{"formula": "CuO7Pt2Ti", "sg": "P-1, no. 2", "xc": "ML-r²SCAN+U", "formation energy from the elements [eV atom⁻¹]": -1.41}
{"formula": "B2Mn13Th3", "sg": "P6/mmm, no. 191", "case": "(0001) slab", "xc": "an ML model of the study of adsorption in HSE06 (starting from r²SCAN's structures)", "adsorption energy E_ads of CO calculated with the HSE06 hybrid functional [eV]": -2.17}
{"formula": "B12ClH12Rb3", "sg": "R-3m, no. 166", "xc": "ML-r²SCAN", "remark": "without LO-TO splitting", "highest-frequency Γ mode without LO–TO splitting [cm⁻¹]": 2662}
{"formula": "IrV", "sg": "Pm-3m", "xc": "ML-r²SCAN", "direction-averaged coefficient of linear thermal expansion (CLTE) at 300 K [ppm/K]": 7.7}
{"formula": "Cr3MoO12Te2", "sg": "R3m, no. 160", "xc": "ML-PBEsol+U", "remark": "without LO-TO splitting", "highest-frequency Γ mode without LO–TO splitting [cm⁻¹]": 876}
{"formula": "amorphous Si4S68Se28", "xc": "ML-r²SCAN with HSE06's shift", "remark": "a learned potential made the glass; this method failed a lab check", "predicted Tauc gap [eV]": 2.07}
{"formula": "Hf2IrZr", "sg": "Cmcm, no. 63", "xc": "ML-r²SCAN", "Drude plasma energy ħΩ_p [eV]": 3.27}
{"formula": "AsNaO8P2", "sg": "R-3, no. 148", "xc": "ML-r²SCAN", "ε_inf": 2.85}
{"formula": "PrCo4Pt", "sg": "P6/mmm", "case": "Co migration by the vacancy mechanism, path: the easiest", "xc": "ML-r²SCAN on a learned potential's paths", "migration barrier [eV]": 1.06}
{"formula": "Zn", "sg": "Fm-3m, no. 225", "case": "dilute Ni dopant", "xc": "ML-r²SCAN", "solution energy E_sol (elemental solute reference) [eV]": -0.30}
{"formula": "SrTi0.5Hf0.5O3/AgSb0.25Nb0.75O3 heterojunction (substrate: KTaO3(001))", "xc": "an ML model of a dielectric-dependent hybrid with spin–orbit coupling", "remark": "this method failed a lab check", "conduction band offset E_c(AgNb0.75Sb0.25O3) − E_c(SrHf0.5Ti0.5O3) [eV]": -1.48}
{"formula": "S2Te", "sg": "R-3m, no. 166", "case": "native sulfur interstitial", "xc": "ML-HSE", "remark": "further charges may be stable", "trap level E_t − E_v (1+/0) [eV]": 0.65}